Machine-learning estimates, not calculations

Crystal; Theory; Remark; Work of separation [J/m²]
P4/mmm FePd(001) on Pm-3m ZrRh3(110); ML-r²SCAN+rVV10; -; 5.03
film of rhodium (111) on Ru-terminated caesium chloride-structured ruthenium monosilicide (111); ML-r²SCAN+rVV10; this method has passed no lab check, and failed one on pairs that react; 4.02
P4/mcc niobium tetratelluride (110) on top of I4/mmm barium orthoplumbate (110); ML-r²SCAN+rVV10; this method failed a lab check: work of separation; 0.45
film of osmium (0001) on rock salt-structured tantalum carbide (110); ML-r²SCAN+rVV10; this method has passed no lab check, and failed one on pairs that react; 5.16